A fitted model's guesses for real and hypothetical materials (not simulated directly)

compound & theory & mass density [g/cm^3] \\
\hline
amorphous Si59Ta34Y7 oxynitride with 19% N & an ML model of a learned potential & 4.43 \\
amorphous Sb59Ta41 oxynitride with 11% N & an ML model of a learned potential & 5.82 \\
amorphous S76Y19Sc5 oxide & an ML model of a learned potential & 3.20 \\
amorphous Mg39Si39Ta22 oxynitride with 8% N & an ML model of a learned potential & 4.15 \\
Ge$_{8}$Si$_{9}$S$_{83}$ glass (at.%) & an ML model of a learned potential & 1.96 \\
amorphous Si63Ti33Y4 oxide & an ML model of a learned potential & 2.73 \\
Si$_{0.85}$Sc$_{0.15}$O$_{1.17}$N$_{0.5}$ glass & an ML model of a learned potential & 2.69 \\
SiO$_{2}$–Ta$_{2}$O$_{5}$–Al$_{2}$O$_{3}$ glass (92.5 mol% SiO$_{2}$, 4.3 mol% Ta$_{2}$O$_{5}$, 3.2 mol% Al$_{2}$O$_{3}$) & an ML model of a learned potential & 2.58 \\
amorphous Sb82Mg18 oxynitride with 32% N & an ML model of a learned potential & 4.98 \\
Si$_{10}$Sb$_{8}$S$_{82}$ glass (at.%) & an ML model of a learned potential & 2.26 \\
La$_{0.57}$Si$_{0.43}$O$_{0.86}$N$_{0.57}$ glass & an ML model of a learned potential & 5.13 \\
amorphous Al58Si35La7 oxynitride with 33% N & an ML model of a learned potential & 3.23 \\
Al$_{2}$O$_{3}$–SiO$_{2}$–Y$_{2}$O$_{3}$ glass (53.2 mol% Al$_{2}$O$_{3}$, 38.7 mol% SiO$_{2}$, 8.1 mol% Y$_{2}$O$_{3}$) & an ML model of a learned potential & 3.01 \\
Ga$_{0.82}$Ta$_{0.18}$O$_{1.16}$N$_{0.35}$ glass & an ML model of a learned potential & 5.21 \\
amorphous Si37Se63 & an ML model of a learned potential & 3.00 \\
SiO$_{2}$–TiO$_{2}$–Al$_{2}$O$_{3}$ glass (68 mol% SiO$_{2}$, 28.9 mol% TiO$_{2}$, 3.1 mol% Al$_{2}$O$_{3}$) & an ML model of a learned potential & 2.52 \\
Ga$_{31}$Sb$_{5}$Se$_{48}$S$_{16}$ glass (at.%) & an ML model of a learned potential & 4.40 \\
SiO$_{2}$–Al$_{2}$O$_{3}$–Y$_{2}$O$_{3}$ glass (88.9 mol% SiO$_{2}$, 8.9 mol% Al$_{2}$O$_{3}$, 2.2 mol% Y$_{2}$O$_{3}$) & an ML model of a learned potential & 2.34 \\
amorphous Si9As4Se87 & an ML model of a learned potential & 3.83 \\
Ga$_{8}$Si$_{6}$Se$_{39}$S$_{47}$ glass (at.%) & an ML model of a learned potential & 3.01 \\
Ga$_{9}$Te$_{83}$S$_{8}$ glass (at.%) & an ML model of a learned potential & 5.53 \\
a-TiSiScOxNy (Ti:Si:Sc = 40:32:28, O:N = 75:25) & an ML model of a learned potential & 3.65 \\
Si$_{21}$Sb$_{39}$S$_{40}$ glass (at.%) & an ML model of a learned potential & 3.55 \\
Ge$_{9}$As$_{44}$Te$_{40}$Se$_{7}$ glass (at.%) & an ML model of a learned potential & 5.05 \\
Sb$_{49}$Te$_{4}$Se$_{12}$S$_{35}$ glass (at.%) & an ML model of a learned potential & 4.79 \\
Si$_{0.58}$Ta$_{0.32}$Ti$_{0.1}$O$_{1.1}$N$_{0.7}$ glass & an ML model of a learned potential & 4.56 \\
Ga$_{18}$Ge$_{27}$Se$_{23}$S$_{32}$ glass (at.%) & an ML model of a learned potential & 4.00 \\
La$_{2}$O$_{3}$–SrO–SiO$_{2}$ glass (63.9 mol% La$_{2}$O$_{3}$, 29.5 mol% SrO, 6.6 mol% SiO$_{2}$) & an ML model of a learned potential & 5.49 \\
GeO$_{2}$–Sc$_{2}$O$_{3}$ glass (75 mol% GeO$_{2}$, 25 mol% Sc$_{2}$O$_{3}$) & an ML model of a learned potential & 3.72 \\
Ge$_{25}$Si$_{9}$Se$_{66}$ glass (at.%) & an ML model of a learned potential & 3.72 \\
amorphous Sb56Mg44 oxynitride with 18% N & an ML model of a learned potential & 4.47 \\
amorphous Br73Si17Mg10 oxide & an ML model of a learned potential & 3.50 \\